Rough figures, taken from calculations and perturbed at random.

The entry for interfacial Si occupying Al or In lattice sites in the In$_{0.5}$Al$_{0.5}$As/InP(001) heterostructure (1.43×10¹⁴ per cm²) records the approximate HSE06 ΔE (substituting for In in bulk In$_{0.5}$Al$_{0.5}$As, relative to the main interface site) as about 0.20 eV.
What does approximate HSE06 give for the ΔE (substituting for Ga in bulk GaN, relative to the main interface site) of interfacial In occupying Al or Ga lattice sites in the AlN/GaN(0001) heterostructure (2.85×10¹⁴ per cm²)? about 0.17 eV.
The energy difference ΔE (P site in the 2nd InP atomic plane minus main interfacial site) obtained with approximate HSE06 for interfacial S occupying As or P lattice sites in the In$_{0.5}$Ga$_{0.5}$As/InP(001) heterostructure (1.43×10¹⁴ per cm²) is 0.0 eV.
Q: What is the approximate r2SCAN site energy when replacing a host atom in the second silicon atomic layer, with the main interface site taken as zero for the Si$_{0.75}$Ge$_{0.25}$/Si(001) heterostructure with an interfacial Ge or Si atom replaced by In (1.69×10¹⁴ per cm²) (remark: the alloy is an ordered stand-in)? A: 0.08 eV.
Approximate r2SCAN puts the energy difference ΔE (Ga site in the 2nd GaAs atomic plane minus main interfacial site) for interfacial Sc occupying Al or Ga lattice sites in the AlAs/GaAs(001) heterostructure (1.56×10¹⁴ per cm²) at 0.08 eV.
Approximate HSE06 ΔE (substituting for Ga in bulk GaAs, relative to the main interface site) for interfacial Be occupying Al or Ga lattice sites in the AlAs/GaAs(001) heterostructure (1.56×10¹⁴ per cm²): about -0.04 eV.
The approximate r2SCAN functional places the ΔE (substituting for P in bulk InP, relative to the main interface site) for interfacial Bi occupying As or P lattice sites in the In$_{0.5}$Al$_{0.5}$As/InP(001) heterostructure (1.43×10¹⁴ per cm²) at 0.0 eV.
The table lists the approximate r2SCAN site energy w.r.t. the main interface site (substituting for Al, 1st AlAs atomic layer) for interfacial Mn occupying Al or Ga lattice sites in the AlAs/GaAs(001) heterostructure (1.56×10¹⁴ per cm²) as about 0.0 eV.
